Task: estimate the ML-r2SCAN meta-GGA result for Ca3Si2O3S4 in R-3c (at 300 K).
Answer: percentage contribution of four-phonon processes to the scattering of heat-carrying phonons 19

Q: What does ML-r2SCAN meta-GGA give for Ba₂ScPaO₆ in Fm3̄m, #225 (at 300 K)?
A: The percentage contribution of four-phonon processes to the scattering of heat-carrying phonons is 19.